Surrogate-model predictions for materials that may not exist

ML-DFT (r2SCAN) predicts that Ce2RuSb (P21/m) has a sunlight absorbed by an opaque piece of 49 %.
ML-DFT (r2SCAN) predicts that Sc6GeSb2 (P-62m) has a sunlight absorbed by an opaque piece of 55 %.
ML-DFT (r2SCAN) gives Y5AlAg2Rh2 (P3m1) a sunlight absorbed by an opaque piece of 42 %.
ML-DFT (r2SCAN) predicts that NdNi4As4 (I41/acd) has a sunlight absorbed by an opaque piece of 43 %.
ML-DFT (r2SCAN) gives Nb5Ni10PtBe4 (P4/m) a sunlight absorbed by an opaque piece of 40 %.
ML-DFT (r2SCAN) gives Sr8Co3P9Ru4 (P63mc) a sunlight absorbed by an opaque piece of 55 %.
ML-DFT (r2SCAN) predicts that Sn6Ti6Sc (P6/mmm) has a sunlight absorbed by an opaque piece of 47 %.
ML-DFT (r2SCAN) gives Au5CuSc6 (Cmmm) a sunlight absorbed by an opaque piece of 41 %.
ML-DFT (r2SCAN) predicts that Pt2RhMg6 (P-62m) has a sunlight absorbed by an opaque piece of 33 %.
ML-DFT (r2SCAN) gives Ba2NiSr2 (C2/m) a sunlight absorbed by an opaque piece of 44 %.
ML-DFT (r2SCAN) gives V6IrSi (Pm-3) a sunlight absorbed by an opaque piece of 34 %.
ML-DFT (r2SCAN) gives SnPdW2 (Immm) a sunlight absorbed by an opaque piece of 43 %.